{"formula": "orthorhombic LaMg₅Al₇", "sg": "Imm2", "xc": "ML-DFT-r2SCAN", "interband ε2 at 1.5 eV": 40.6}
{"formula": "CoCrV4O12", "sg": "P1", "xc": "ML-r²SCAN+U", "band gap pressure coefficient [meV/GPa]": -9}
{"formula": "P6/mmm ThNi₂(10-10) with a P6₃/mmc TiSe(10-10) overlayer", "xc": "ML-r²SCAN+rVV10", "ΔΦ (TiSe relative to ThNi₂) [eV]": -0.72}
{"formula": "monoclinic Sb₆Zn₂Se₂O", "sg": "C2/m", "xc": "ML-DFT-r2SCAN", "interband ε2 at 1.25 eV": 14.2}